Estimates for ideal, clean interfaces

formula & theory & remark & work of separation [J/m²] \\
\hline
Pnma TiB(101) on P63/mmc Lu(0001) & ML-predicted r²SCAN+rVV10 & - & 3.59 \\
cubic ZrIr3 (111) on a tetragonal MnF2 (101) substrate & ML-predicted r²SCAN+rVV10 & this method failed a lab check: work of separation & 1.56 \\